Neural-network predictions for materials that may not exist.

Calculations on CeAg2IrO2Se2 (P4mm) with ML-r²SCAN yield a density of states at the Fermi energy including spin-orbit interaction of 0.45 per eV per atom.
Calculations on Ca9Mg2Sn19Pd18Pt2 (R3m) with ML-r²SCAN yield a lowest plasma frequency ωp of 3.3 eV.
With ML-r2SCAN+rVV10, we obtain for Cs9La4Y2ScBi2S18 (C2/m) a density of 4.5 g/cc.
With ML-r²SCAN, we obtain for SmNiAu (No. 156) a reflectivity at 550 nm of 59 %.
Calculations on Cu₂SiS₃ (No. 36) with ML-r²SCAN yield a max. phonon frequency of 578 1/cm.
Calculations on TaRhC3 (Cmcm) with ML-r²SCAN yield an imaginary dielectric function ε2 (interband only) at 1.25 eV of 23.
With ML-r2SCAN+rVV10, we obtain for In₂SnGeS₄ (No. 10) a binding energy per atom relative to free atoms (SOC included) of 3.5 eV per atom.
Calculations on Cu₃S₄ (No. 227) with ML-r²SCAN yield an imaginary dielectric function ε2 (interband only) at 1.5 eV of 9.
With ML-r²SCAN, we obtain for Sc₂NbRu₂ (No. 65) a Drude plasma energy (maximum over directions) of 4.9 eV.
With ML-r2SCAN+rVV10, we obtain for Y₈Si₃AsS₄ (No. 166) an imaginary dielectric function ε2 (interband only) at 3 eV of 8.
Calculations on Ru₆₃Zn (No. 42) with ML-r²SCAN yield an E-modulus of 501 GPa.
With ML-r2SCAN+rVV10 and r2SCAN, we obtain for C₅H₈LiBrO₄ (No. 1) a highest e31,f under substrate clamping of 0.16 C m⁻².